Surrogate-model predictions

orthorhombic hafnium oxide [Pca2_1], As_O–H_i pair by ML-HSE (remark: shallow levels aren't counted) -> transition level below conduction band (+2/0) 3.78 eV
wurtzite aluminum nitride, Ca_Al–O_i pair by ML-predicted HSE (remark: shallow levels aren't counted) -> transition level below conduction band (0/-1) 4.21 eV
alpha-germanium, S_Ge–N_i pair by ML-estimated HSE (remark: shallow levels aren't counted) -> transition level below conduction band (+1/0) 0.21 eV
4H-silicon carbide, Re_C–C_i pair by ML-predicted HSE (remark: shallow levels aren't counted) -> transition level below conduction band (+1/0) 0.96 eV
silicon-I, Sb_Si–Cr_i pair by ML-predicted HSE (remark: shallow levels aren't counted) -> transition level below conduction band (+2/+1) 0.44 eV
wurtzite beryllium oxide, B_Be–Cu_i pair by ML-predicted HSE (remark: shallow levels aren't counted) -> transition level below conduction band (0/-2) 2.07 eV
monoclinic zirconia [P2_1/c], Ag_Zr–Ti_Zr pair by surrogate HSE (remark: shallow levels aren't counted) -> transition level below conduction band (+1/0) 4.72 eV
wurtzite GaN [P63mc], vacancy of Ga next to interstitial Be by estimated HSE (remark: shallow levels aren't counted) -> transition level below conduction band (0/-1) 1.68 eV